Estimates from a network trained on simulations (not calculations)

| Compound | Space group | Theory | Elastic stiffness C13 [GPa] |
|---|---|---|---|
| Ba2Si2C | R3 | ML-r2SCAN | 26 |
| Nd6C5O6 | P-1 | ML-r2SCAN+U and PBEsol+U | 70 |
| ordered CaTl3In4.5Ga0.5 | R3m | ML-r2SCAN | 31 |
| K3(CO3)F | R-3c | ML-r2SCAN | 23 |